Rough figures, taken from calculations and perturbed at random

Task: estimate the approximate HSE06 result for the first-neighbour pair formed by a vacancy left by a missing Hf atom and a single H interstitial in polar orthorhombic HfO2.
Answer: -1/-3 thermodynamic level (from VBM) 1.69 eV

Q: What does approximate HSE06 give for manganese on the gallium site next to phosphorus at a nitrogen site in wurtzite GaN?
A: The 0/-1 thermodynamic level (from VBM) is 1.55 eV.

Q: What does approximate HSE06 give for substitutional Mg on the Zr sublattice beside a Hf atom occupying a Zr site in monoclinic ZrO2 (remark: the host may rearrange around Hf_Zr–Mg_Zr(+1))?
A: The +1/0 level relative to the VBM is 0.58 eV.

Q: What does approximate HSE06 give for the 1NN complex of a single N atom replacing C with substitutional Cl on the C site in 4H-SiC?
A: The E(+3/+2) − E_VBM is 1.66 eV.

Task: estimate the approximate HSE06 result for a vacancy left by a missing Al atom directly beside C on the N sublattice in wurtzite AlN [P63mc] (remark: C_N–v_Al can rearrange into a lower defect).
Answer: transition level above valence band (-2/-3) 3.36 eV

Q: What does approximate HSE06 give for the V_Si-Li_i complex in α-quartz SiO2 (remark: the host may rearrange around v_Si–Li_i(+1); the host may rearrange around v_Si–Li_i(0))?
A: The ε(+1/0) − E_V is 1.77 eV.